About these data: all values are estimated by a machine-learned model of the named method and are neither calculated nor measured. Some random noise has been added.

Here the segregation energy (minimum dopant energy over interface sites minus its energy within the semiconductor) for the C_Si substitutional defect sitting between the BaSi film and the Si(100) surface (remark: an idealized interface) is given by ML-predicted r2SCAN meta-GGA as about -0.5 eV.
Next is Ba on Ti's site next to Si on O's site in anatase TiO2 (I41/amd), where ML-predicted HSE06 hybrid DFT puts the binding energy (positive if they attract) (between neutral defects) at about 3.4 eV.
Note that the ML-predicted r2SCAN meta-GGA dopant segregation energy (positive if the dopant prefers the semiconductor interior to every interface site) for C occupying one Ge site at the interface that Ge(111) forms with BaSi (remark: an idealized interface) is -0.3 eV.
The table lists the ML-predicted r2SCAN meta-GGA energy of segregation (dopant at the optimal interface site minus dopant in the semiconductor) for an extra C atom between lattice sites at the interface between Be and Si(110) (remark: an idealized interface) as about -3.1 eV.
Here the relaxed interfacial work of separation for the Pd(001)/polar orthorhombic hafnia-type ZrO2(110) junction incorporating 3.6 atoms/nm² of N (remark: this method failed a lab check: a work of adhesion's change between two substrates) is given by ML-predicted r²SCAN+rVV10 as 1.2 J/m².
When the Ru2Si/Ge(111) heterointerface hosting C on a host lattice site (remark: an idealized interface) is treated with ML-predicted r2SCAN meta-GGA, the solute segregation energy (energy with the dopant at its preferred interface site less that with it in the semiconductor) is -0.1 eV.
For the TiN(001)/PtSi(011) stack with 2.6e14 atoms/cm² of S between the layers (remark: not checked against measurements), the ML-predicted r2SCAN meta-GGA work of separation after relaxation is about 0.52 J/m².
For the Ag interstitial complexed with the Al interstitial in zincblende Si0.5Ge0.5 (long-range-ordered alloy), the ML-predicted HSE06 hybrid DFT binding energy Eb (neutral pair from neutral constituents, positive = bound) is 0.64 eV.
For a substitutional Bi atom at the interface that Ge(111) forms with LaPt5 (remark: an idealized interface), we find the ML-predicted r2SCAN meta-GGA dopant segregation energy (positive if the dopant prefers the semiconductor interior to every interface site) to be -1.4 eV.
The table lists the ML-predicted r2SCAN meta-GGA segregation energy (dopant energy at the best interface site minus that inside the semiconductor) for one Zn atom in an interstitial position at the buried interface of Cd (hcp)-covered SiGe(110) (remark: an idealized interface) as -2.0 eV.
In this work, the pairing energy (positive = bound) for neutral defects for Al on Ge's site next to interstitial O in rutile GeO2 (P42/mnm) at the ML-predicted HSE06 hybrid DFT level is about 0.45 eV.
